crystal & space group & functional & remark & result \\
\hline
GeIn$_2$Se (102) surface & I-42d, no. 122 & ML-r2SCAN & - & surface energy 0.52 J/m2 \\
Ba3SrBr8 & I4/mmm & ML-r2SCAN+rVV10 & - & m$_h$ 1.61 mₑ \\
amorphous As2Se90Te8 & - & ML-r2SCAN with HSE06's shift & a learned potential made the glass; this method failed a lab check & estimated Tauc band gap 1.27 eV \\
LaSi on β-Ga2O3(100) & - & ML-r2SCAN with HSE06 band edges & this method failed a lab check & E$_c$ − E$_F$ at the interface 0.01 eV \\
Sb$_2$ZnZr$_6$ (11-20) surface & P-62m, no. 189 & ML-RPBE & - & OH adsorption energy using the revised PBE functional of Hammer, Hansen and Nørskov -2.39 eV \\
LaFePt2 & P3 & ML-r2SCAN & - & B$_0$ 116 GPa \\
Cl$_3$O$_4$RuTe$_2$ & Pc, no. 7 & ML-HSE06+D3 & - & E$_f$ -0.91 eV/atom \\
monolayer PbI2 on Hf(10-10) & - & ML-r2SCAN+rVV10 & - & unrelaxed W$_{sep}$ 2.35 J/m2 \\